Estimates for ideal, clean interfaces

surrogate r²SCAN+rVV10 predicts that P63/mmc Ta2GaC(0001) on R-3m PtCoO2(01-12) has an interfacial work of separation of 4.32 J/m².
surrogate r²SCAN+rVV10 gives Ce(111) on ThO2(110) (fluorite structure) (remark: this method failed a lab check: a work of adhesion's change between two substrates) an interfacial work of separation of 1.78 J/m².
surrogate r²SCAN+rVV10 predicts that the Hf5Al3N(10-10)/AlP(110) interface (remark: this method failed a lab check: work of separation) has an interfacial work of separation of 1.99 J/m².
surrogate r²SCAN+rVV10 gives the VIr3(110)/SrSn2As2(0001) interface an interfacial work of separation of 2.48 J/m².